crystal & symmetry & system & theory & migration energy [eV] \\
\hline
BaNbVO6 & P3 & O migration by the vacancy mechanism, charge: 1, path: the easiest & ML-r2SCAN on a learned potential's paths & 0.67 \\